| crystal | space group | method | vibrational free energy at 298 K [meV/atom] |
|---|---|---|---|
| LiCrTe$_{2}$ | No. 157 | ML-r²SCAN+rVV10 | -27 |
| RbPSe$_{6}$ | No. 29 | ML-r²SCAN+rVV10 | -44 |
| HgPtF6 | P-31c | ML-r2SCAN | 4 |
| K$_{2}$MoO$_{4}$ | No. 227 | ML-r2SCAN | 12 |